Approximate values from a learned model for known or invented materials (not simulated directly).

compound & symmetry & case & theory & formation energy before geometry optimization [eV] \\
\hline
LaRh$_{6}$Sb$_{4}$ & No. 187 & neutral vacant Rh site, rhodium chemical potential at its upper limit & ML-r²SCAN & 0.8 \\